Estimates from a network trained on simulations for known or invented materials

We ran ML-DFT-r2SCAN on SiO2/HfO2 (amorphous, oxide dipole layer with Ce/La = 75/25) (remark: a learned potential made the glass; this method failed a lab check; the HfO2 is largely crystalline) and found that its threshold-voltage change (ΔVTH) is -0.51 V.

We ran ML-DFT-HSE06 on the hydrogen interstitial (H_i) in GaAgO2 (space group R-3m, no. 166) (remark: further charges may be stable) and found that its (+/0) defect level above the top of the valence band is 2.0 eV.

When KMgH3(110)/Ca2SiO4(100) is calculated with ML-r²SCAN+rVV10 (remark: this method failed a lab check), the work of separation per unit area is 0.9 J m-2.

When Zn2Cd2NaP3 (space group R-3m, no. 166) is calculated with ML-DFT-r2SCAN (remark: without LO-TO splitting), the top zone-centre optical mode is 304 cm-1.

When ScNi on AlGaN2(000-1) is calculated with ML-DFT-r2SCAN, the interfacial energy γ is -0.5 J m-2.

When Ti2Si9Al (space group P4/mmm, no. 123) is calculated with ML-DFT-r2SCAN, the bulk elastic modulus is 122 GPa.

We ran ML-DFT-r2SCAN on Mn2TiO6 (space group C2/m) (remark: without LO-TO splitting) and found that its top zone-centre optical mode is 764 cm-1.

We ran ML-r²SCAN+rVV10 on non-crystalline ZnO–Ga2O3–WO3 (61.1 mol% ZnO, 27.4 mol% Ga2O3, 11.5 mol% WO3) (remark: a learned potential made the glass) and found that its formation energy is -1.9 eV atom⁻¹.

We ran ML-DFT-HSE06 on La26AlTe35As7Pd (space group P-1, no. 2) and found that its predicted energy band gap is 0.9 eV.

When SrMg11Zn12Se24 (space group Pm) is calculated with ML-HSEsol, the enthalpy of formation is -1.2 eV atom⁻¹.

We ran ML-DFT-r2SCAN on ZnSr2TeO6 (space group Fm-3m, no. 225) and found that its optical dielectric constant is 3.9.

We ran ML-r²SCAN+rVV10 with HSE06 band edges on a TiN(001) coating on orthorhombic perovskite-type YAlO3(010) and found that its electron injection barrier is 3.1 eV.

We ran ML-DFT-r2SCAN on Pt2Ni7Zn11 (space group Cmmm, no. 65) and found that its bulk elastic modulus is 158 GPa.

We ran an ML model of the study of a defect (r²SCAN, against HSE06's band edges) on vanadium on the gallium site in Ga3In3Si6P4N10 (space group P-42m, no. 111) (remark: further charges may be stable) and found that its E_form (mid-gap Fermi level, growth conditions favoring the defect) is 1.2 eV.

When the (100) surface plane of GaZr5 (space group C2/m, no. 12) is calculated with ML-r²SCAN+rVV10, the surface energy γ is 1.9 J m-2.

When aluminum on the indium site (Al_In) in GaInP2 (space group R3m, no. 160) is calculated with ML-DFT-HSE06 (remark: further charges may be stable), the (0/-) defect level above the top of the valence band is 1.9 eV.

We ran ML-r²SCAN+rVV10 with HSE06 band edges on N on S's site in AuAsS (space group Pca21) (remark: further charges may be stable) and found that its (0/-) defect level above the top of the valence band is 0.3 eV.

When MnZrSnS3 (space group P21/m) is calculated with ML-DFT-r2SCAN, the bulk elastic modulus is 32 GPa.

When CdPo (space group Pnnm) is calculated with ML-DFT-r2SCAN, the enthalpy of formation is -0.3 eV atom⁻¹.

When the (111) surface of MgCu4Ge (space group F-43m) is calculated with ML-BEEF-vdW, on RPBE's structures, the adsorption energy ΔE_ads of CO calculated with the BEEF-vdW functional is -0.9 eV.

When the (2-1-12) surface of Mg2As2Se6 (space group P-31c) is calculated with ML-r²SCAN+rVV10, the VBM depth below vacuum is 5.9 eV.

We ran ML-r²SCAN+rVV10 on monolayer ZrNCl in contact with Bi(01-12) and found that its unrelaxed interfacial cleavage energy is 0.3 J m-2.

We ran ML-DFT-r2SCAN on the (0001) surface of AuRuN2 (space group P-6m2) and found that its workfunction is 5.5 eV.

When Sn solute in Ta at 600 K is calculated with ML-DFT-r2SCAN, the intergranular segregation free energy is -0.4 eV.

When monolayer MoSSe (S side down) on Sb(01-12) is calculated with ML-r²SCAN+rVV10 with HSE06 band edges (remark: this method failed a lab check), the electron injection barrier is 0.2 eV.

We ran ML-DFT-r2SCAN on palladium dissolved at low concentration in Cr (space group Im-3m, no. 229) and found that its ΔH_sol (elemental solute reference) is 0.5 eV.

When Ti7HfSi8O28 (space group Pca2_1, no. 29) is calculated with ML-r²SCAN+U and HSE06, the static dielectric constant ε0 is 9.

We ran ML-DFT-r2SCAN on the (001) surface plane of Ta2HfSi (space group P4_2/n, no. 86) and found that its surface energy γ is 2.5 J m-2.

We ran ML-DFT-HSE06 on the potassium vacancy (V_K) in K2GeN6H12 (space group R-3, no. 148) (remark: further charges may be stable) and found that its (0/-) defect level above the top of the valence band is 1.0 eV.

We ran ML-r²SCAN+rVV10 on ZnO(10-10)/AgAlO2(10-10) (remark: this method failed a lab check) and found that its work of separation per unit area is 1.1 J m-2.

We ran ML-r²SCAN+rVV10 on non-crystalline TeO2-SiO2 (molar ratio 65:35) (remark: a learned potential made the glass) and found that its Young's modulus of elasticity is 51 GPa.

When Ag2Y2Ca2Na3Rb3H18 (space group C2/m, no. 12) is calculated with ML-DFT-HSE06, the predicted energy band gap is 3.2 eV.